Surrogate-model predictions

With ML-estimated HSE, we obtain for a Sc_C-Ca_Si pair in 4H-silicon carbide in P63mc (remark: shallow levels aren't counted) a transition level above valence band (0/-1) of 1.74 eV.